SrAg2GeS4 (#23) | ML-r2SCAN+rVV10 | single-crystal elastic constant C66 24.3 GPa
YTi4O9 (#1) | ML-r²SCAN | single-crystal elastic constant C66 72.6 GPa